1L BiOCl/Ru(10$\bar{1}$0) was studied in ML-r²SCAN+rVV10 with HSE06 band edges (remark: this method failed a lab check), where its electron injection barrier equals -0.29 eV.
Within ML-r²SCAN+rVV10 with HSE06 band edges, 1L GeSe/Y(0001) (remark: this method failed a lab check) is found to have an electron injection barrier of 1.00 eV.
Within ML-r²SCAN+rVV10 with HSE06 band edges, monolayer α-In2Se3 (octahedral In down) on NiSi2(111) (remark: this method failed a lab check) is found to have an electron injection barrier of -0.44 eV.
1L MoSSe (Se side down)/HfN(100) was studied in ML-r²SCAN+rVV10 with HSE06 band edges (remark: this method failed a lab check), where its electron injection barrier equals 0.40 eV.
1L SnS/PtTe$_2$ was studied in ML-r²SCAN+rVV10 with HSE06 band edges (remark: this method failed a lab check), where its electron injection barrier equals 1.15 eV.
Within ML-r²SCAN+rVV10 with HSE06 band edges, 1L MoSi$_2$N$_4$/Ta(110) (remark: this method failed a lab check) is found to have an electron injection barrier of 0.61 eV.
monolayer GaSe on PdTe2 was studied in ML-r²SCAN+rVV10 with HSE06 band edges (remark: this method failed a lab check), where its electron injection barrier equals 1.32 eV.
Within ML-r²SCAN+rVV10 with HSE06 band edges, 1L Sb$_2$Te$_3$/Ti$_3$C$_2$Cl$_2$ (remark: this method failed a lab check) is found to have an electron injection barrier of 0.16 eV.